ZrAl5CoNi8Rh4 (C2/m) by ML-HSE06 hybrid DFT → estimated E_gap 0.0 eV